Surrogate-model predictions

formula  symmetry  system  functional  result
monoclinic HfO2  P21/c  complex of Re substituting for Hf and Y substituting for Hf  surrogate HSE06  complex binding energy, Re_Hf(+2) + Y_Hf(-1) → Re_Hf–Y_Hf(+1) 0.56 eV
Si-I  -  nearest-neighbour pair of the Au-on-Si substitution and interstitial Cl  ML-estimated HSE06  binding energy (positive if they attract) (Fermi level at the conduction band's bottom) 1.43 eV
wurtzite GaN  P63mc  single Ge atom replacing Ga adjacent to the Y_Ga substitutional defect  ML-HSE06  binding energy (attraction positive) for Ge_Ga(+1) + Y_Ga(0) → Ge_Ga–Y_Ga(+1) 0.06 eV
β-Ga2O3  -  sulfur replacing an oxygen atom beside molybdenum in place of one gallium atom  ML-estimated HSE06  binding energy (positive if they attract) (Mo_Ga(+2) + S_O(0) → Mo_Ga–S_O(+2)) -0.12 eV
wurtzite AlN  P63mc  substitutional C on the N site in the first coordination shell of the Fe-on-Al substitution  ML-predicted HSE06  binding energy in the neutral charge state 0.88 eV
3C-SiC  -  substitutional Cu on the C site paired with N at a site normally held by C at nearest-neighbour distance  ML-HSE06  binding energy of the -1 complex 1.29 eV
corundum (Al2O3)  -  fluorine atom at an interstitial site beside niobium at an aluminum site  ML-predicted HSE06  binding energy (positive if they attract) (Nb_Al(+2) + F_i(-1) → Nb_Al–F_i(+1)) 1.5 eV
zinc-blende GaAs  -  one La atom in place of a host Ga atom with a single Li atom replacing Ga as its nearest neighbour  surrogate HSE06  binding energy of the pair in charge state 0 0.41 eV
bulk 2H-WSe2  -  In substituting for W beside Ca substituting for W  surrogate HSE06  binding energy of the pair in charge state 0 0.95 eV